Estimates for ideal, clean interfaces

P63/mmc Os(10-10)/Pm-3m NiAl(110) by estimated r2SCAN+rVV10 -> W_sep 4.38 J m⁻²
MgTiO3(10−14)/Os(0001) interface by estimated r2SCAN+rVV10 (remark: this method failed a lab check: a work of adhesion's change between two substrates) -> W_sep 1.39 J m⁻²
Fd-3m C(110)/Cmcm NaAlF4(010) by estimated r2SCAN+rVV10 -> W_sep 0.31 J m⁻²
B-terminated ZrB2(0001)/Pd(111) interface by estimated r2SCAN+rVV10 (remark: this method has passed no lab check, and failed one on pairs that react) -> W_sep 4.66 J m⁻²
Pm-3m YZn(100)/Fm-3m NbN(100) by estimated r2SCAN+rVV10 -> W_sep 2.61 J m⁻²
P-4m2 AlGaAs2(100) [zincblende (110)]/Cmcm AgCuS(010) by estimated r2SCAN+rVV10 -> W_sep 1.17 J m⁻²
TaN-terminated ε-TaN-type TaN(11−21)/Ir(001) interface by estimated r2SCAN+rVV10 (remark: this method has passed no lab check, and failed one on pairs that react) -> W_sep 4.34 J m⁻²
R3m RbIO3(11-20)/Pm-3m K3AuO(110) by estimated r2SCAN+rVV10 -> W_sep 0.42 J m⁻²
P6/mmm TiB2(0001)/F-43m GaAs(111)B by estimated r2SCAN+rVV10 (remark: this method failed a lab check: work of separation) -> W_sep 3.82 J m⁻²
Pnma SrZnO2(100) on Fm-3m Mg2Ge(110) by estimated r2SCAN+rVV10 -> W_sep 1 J m⁻²
P63/mmc Ru(10-10) on R-3m RbLuSe2(10-14) by estimated r2SCAN+rVV10 (remark: this method failed a lab check: work of separation) -> W_sep 1.81 J m⁻²
P42/mmc PtS(101)/C2/c LaNbO4(110) by estimated r2SCAN+rVV10 -> W_sep 0.7 J m⁻²